Q: What does ML-r2SCAN meta-GGA give for Ni3Ta on amorphous Al2O3 (remark: a learned potential made the glass; this method failed a lab check)?
A: The effective work function is 4.23 eV.

Task: estimate the ML-r2SCAN meta-GGA result for crystalline Al3W on amorphous Al2O3 (remark: a learned potential made the glass; this method failed a lab check).
Answer: effective work function 3.78 eV

Task: estimate the ML-r2SCAN meta-GGA result for crystalline Hf$_{3}$PtN$_{4}$ on top of amorphous silica (remark: a learned potential made the glass; this method failed a lab check).
Answer: effective work function 4.61 eV

Task: estimate the ML-r2SCAN meta-GGA result for platinum silicide on top of amorphous hafnium oxide (remark: a learned potential made the glass; this method failed a lab check).
Answer: effective work function 4.15 eV

Q: What does ML-r2SCAN meta-GGA give for HfPb on top of amorphous zirconia (remark: a learned potential made the glass; this method failed a lab check)?
A: The effective work function is 3.70 eV.

Task: estimate the ML-r2SCAN meta-GGA result for Pd$_{3}$Os on top of amorphous zirconia (remark: a learned potential made the glass; this method failed a lab check).
Answer: effective work function 4.64 eV

Q: What does ML-r2SCAN meta-GGA give for CdZr on top of amorphous hafnium oxide (remark: a learned potential made the glass; this method failed a lab check)?
A: The effective work function is 3.54 eV.

Task: estimate the ML-r2SCAN meta-GGA result for crystalline TaYN$_{2}$ on top of amorphous hafnium silicate (remark: a learned potential made the glass; this method failed a lab check).
Answer: effective work function 4.07 eV

Task: estimate the ML-r2SCAN meta-GGA result for MgHf on top of amorphous zirconia (remark: a learned potential made the glass; this method failed a lab check).
Answer: effective work function 3.56 eV

Q: What does ML-r2SCAN meta-GGA give for crystalline WZrN$_{2}$ on top of amorphous silica (remark: a learned potential made the glass; this method failed a lab check)?
A: The effective work function is 4.40 eV.

Q: What does ML-r2SCAN meta-GGA give for crystalline vanadium nitride on top of amorphous hafnium oxide (remark: a learned potential made the glass; this method failed a lab check)?
A: The effective work function is 4.07 eV.

Q: What does ML-r2SCAN meta-GGA give for NiPb on top of amorphous zirconia, with 2 O/nm² at the interface (remark: a learned potential made the glass; this method failed a lab check)?
A: The effective work function is 4.44 eV.